About these data: all values are estimated by a machine-learned model of the named method and are neither calculated nor measured. Some random noise has been added.

Question: For monolayer MoTe2 containing an adsorbed vanadium atom and a single H atom replacing Mo as nearest neighbours, what is the binding energy (drop in energy from two distant neutral defects to one neutral pair) in ML-predicted HSE06? Answer: about 3.6 eV.
The ML-predicted HSE06 data give the neutral-pair binding energy for Ag at a site normally held by Ga with the Se_As substitutional defect as its nearest neighbour in zinc-blende GaAs as 1.73 eV.
For a system consisting of interstitial W captured by a single O vacancy in Ga2O3 (C2/m) (remark: all defects neutral), the ML-predicted HSE06 binding energy is about 2.5 eV.
With the ML-predicted HSE06 functional, the pair binding strength (energy by which the neutral pair lies below its separate neutral constituents) for Pd occupying one Ge site and an extra Zr atom between lattice sites in adjacent positions in the rutile GeO2 lattice works out to 4.3 eV.
Modelling a pair of adjacent defects in ZnO (P63mc) comprising substitutional Ba on the Zn site and the Sb-on-O substitution with ML-predicted HSE06, one finds that the pair binding energy (neutral charge states, negative if unbound) is -0.41 eV.
As for the nearest-neighbour pair of one Sn atom in place of a host Si atom and an extra Ta atom between lattice sites in ZrSiO4 (I41/amd), the pair binding energy (neutral charge states, negative if unbound) with ML-predicted HSE06 comes out at about 1.7 eV.
The ML-predicted HSE06 data give the neutral-pair binding energy for a single N atom replacing O directly beside Au at an interstitial site in hexagonal La2O3 as 1.3 eV.
For a system consisting of Ag at an interstitial site as a nearest neighbour of interstitial Cr in zinc-blende GaAs, the ML-predicted HSE06 neutral binding energy (referenced to the two isolated neutral defects, positive if pairing is favoured) is 0.7 eV.
As for substitutional As on the O site and the C_Zr substitutional defect in adjacent positions in the monoclinic ZrO2 lattice, the neutral-pair binding energy (positive when the pair is more stable than its separate neutral parts) with ML-predicted HSE06 comes out at 1.99 eV.
Question: For the As vacancy in InGaAs2 after capturing the Ru interstitial, what is the pair binding energy (energy of the isolated neutral defects minus that of the neutral pair) in ML-predicted HSE06? Answer: 2.3 eV.
